Values estimated by a neural network for possibly hypothetical materials

Compound	Space group	System	Theory	Remark	Result
a-SiO2-P2O5-Al2O3 (molar ratio 70.1:22.1:7.8)	-	-	ML-r2SCAN with HSE06's shift	a learned potential made the glass; this method failed a lab check	predicted optical band gap (Tauc) 7.61 eV
MgInAlS4	P2/m	-	ML-r2SCAN+rVV10	-	hole effective mass m_p* 1.41 m_0
SrZr2F10	C2/c	-	ML-r2SCAN and HSE06	-	high-frequency dielectric constant 2.16
Mg11Ga7P15	Cm	Ga on P's site	ML-r2SCAN with HSE06 band edges	further charges may be stable	acceptor ionization energy (0/-) 0.75 eV
KLiAgBiBr6	R3	-	ML-r2SCAN+rVV10	-	average electron effective mass 0.81 m_0
Na2SrPbTiTeSe3	R3m	-	ML-HSE06 with spin-orbit coupling	-	predicted band gap E_g 0.86 eV
a-Te52Si25Se16S7	-	-	ML-r2SCAN+rVV10	a learned potential made the glass	Young's modulus 14.4 GPa
Mg5(BO3)3F	Pnma	Se on O's site	ML-r2SCAN with HSE06 band edges	further charges may be stable	acceptor ionization energy (0/-) 6.12 eV
Pa-3 MgSe2(110) on Im-3m Nb(110)	-	-	ML-r2SCAN+rVV10	this method failed a lab check	ideal work of separation 3.15 J/m^2
PdTe2 (0001)/Cu3NbS4 (110) junction	-	-	ML-r2SCAN+rVV10	this method failed a lab check	ideal work of separation 0.55 J/m^2
a-Si0.87Mg0.13O1.43N0.29	-	-	ML-r2SCAN with HSE06's shift	a learned potential made the glass; this method failed a lab check	predicted optical band gap (Tauc) 5.94 eV
a-SiO2-B2O3-P2O5 (molar ratio 67.5:23.8:8.6)	-	-	ML-r²SCAN	a learned potential made the glass	zero-frequency dielectric constant 3.79
Cd5TeS4	I-4m2	S vacancy, in the growth that favours it most	ML-r2SCAN+rVV10 with HSE06 band edges	further charges may be stable	defect formation energy at mid-gap 1.35 eV
Ni8CdSi4B2	Imma	-	ML-r²SCAN	-	Drude plasma energy ħΩ_p 3.02 eV
CsAlSi3As4	P2	-	ML-r²SCAN	-	modulus of elasticity in shear 17.4 GPa
NaNb2CS2	P63/mmc	-	ML-r2SCAN, quasi-harmonic to first order	-	α_V/3 at 300 K (r2SCAN) 11.3 ppm/°C
Cu3Au(111) on Sb2O3(100) (valentinite structure)	-	-	ML-r2SCAN+rVV10 with HSE06 band edges	-	Schottky barrier height for electrons 1.21 eV
Gd3Ir(001)	Pnma	-	ML-r²SCAN	-	electron work function 2.92 eV
ScIrIn5(421)	P4/mmm	-	ML-r²SCAN	-	surface formation energy 0.85 J/m^2
LiCaP(021)	Cc	from the bulk band edges	ML-HSE06	-	ionization potential (IP) 3.31 eV
Au (110)/ML BiOI contact	-	-	ML-r2SCAN+rVV10 with HSE06 band edges	this method failed a lab check	Schottky barrier height for electrons -0.40 eV
a-Al2O3 with a TaNb metal gate	-	-	ML-r²SCAN	a learned potential made the glass; this method failed a lab check	effective metal work function 3.86 eV
YAuAl4Si2	R-3m	-	ML-r²SCAN	-	Drude plasma energy ħΩ_p 4.03 eV
Tm on a Ga2AsP (110) substrate	-	-	ML-r²SCAN	-	specific interface energy γ_i -3.29 J/m^2